Estimates for ideal, clean interfaces

CuInTe₂(110)/Mg₃Nb₆O₁₁(112̄0) stack; ML-r²SCAN+rVV10; work of separation: 1.36 J/m²
Fm-3m VH2(111) on Fm-3m SrCl2(111); ML-r²SCAN+rVV10 (remark: this method failed a lab check: work of separation); work of separation: 0.29 J/m²